At the ML-r²SCAN with HSE06 band edges level, the PdGe/ZnO(0001) contact (remark: this method failed a lab check) shows an electron barrier of 0.20 eV.
At the ML-r²SCAN with HSE06 band edges level, the TiIr/AlGaN2(10-10) contact (remark: this method failed a lab check) shows an electron barrier of 1.54 eV.
According to ML-r²SCAN, sulfur in copper at 400 K has a free energy of segregation to grain boundaries of -1.04 eV.
According to ML-r²SCAN, K7SrLu2B15O30 (R32) (at 300 K) has an isotopically pure lattice thermal conductivity of 0.86 W/(m K).
According to ML-HSE, CuIn2PSe2 (#119) has an electronic permittivity of 8.8.
At the ML-r²SCAN level, Sr3RhPd (#14) shows a formation energy of -0.34 eV/atom.
According to ML-r²SCAN, Hf6Sc4Zn3Fe2Ir9 (C2) has a plasma frequency of 2.37 eV.
According to ML-HSE, BaHfPb2O6 (#9) has an electronic permittivity of 5.07.
According to ML-r²SCAN+rVV10, amorphous Sb12Te61S27 (remark: a learned potential made the glass) has a Young's modulus of 19.0 GPa.
According to ML-r²SCAN, the PdCu3/AlGaN2(000-1) contact has an interface energy of 1.95 J/m².
At the ML-r²SCAN level, Sn2IrPt (P-3m1) shows a plasma frequency of 6.86 eV.
According to ML-r²SCAN+U, a pair of Ba_Co and Co_Ba antisite defects in Ba2CoLa6O12 (#114) (charge: 0) has an energy to exchange two nearby atoms of 2.29 eV.